{"formula": "monoclinic Ba7Ca2Zn3Cr2O20", "sg": "C2/m, #12", "xc": "ML-r2SCAN+U shifted to the HSE06 gap", "estimated absorption onset relative to the band gap [eV]": 0.082}